CuAgF₃ (space group P2₁/m, no. 11) by ML-r²SCAN => mean electron effective mass 5.7 m_e